Machine-learning estimates for known or invented materials

1. BiMg16Sn7O31Se (R3m): ML-r²SCAN0 net moment 0.002 μB per atom
2. monoclinic NbNi2O5 (P21/c): ML-DFT (r2SCAN) volume 10.4 Å³ per atom
3. tetragonal GeHf2Pt9 (P4/mmm): ML-DFT (r2SCAN) rms Fermi velocity 3.31 ×10⁵ m/s
4. monoclinic Na4S4Th (C2/m): ML-DFT (r2SCAN) formation energy with spin-orbit coupling -1.68 eV/atom
5. KBa4GdIn4O12 (Cmmm): ML-hybrid DFT (HSE06) volume 16.5 Å³ per atom
6. tetragonal Ge3Pt12Ta (P4/mmm): ML-DFT (r2SCAN) interband ε2 (1.25 eV) 27.4
7. monoclinic As15Ge6La2Sb3Zn12 (C2): ML-r²SCAN+rVV10 estimated least direct gap with spin-orbit coupling 0.42 eV
8. Cd3SeO6 (R-3): ML-DFT (r2SCAN) electron density of states mass 0.252 m_e
9. rhombohedral Au2PtRh (R3m): ML-DFT (r2SCAN) colour CIELAB (L*) 86.1
10. tetragonal BaBeS5Sc2 (I4/mcm): ML-DFT (r2SCAN) widest phonon gap 121 cm-1
11. orthorhombic Bi5Ru3Y2 (Ibam): ML-DFT (r2SCAN) interband ε2 (2 eV) 18.8
12. orthorhombic Ba2La2Se5 (Cmcm): ML-r²SCAN+rVV10 net moment 0.000 μB per atom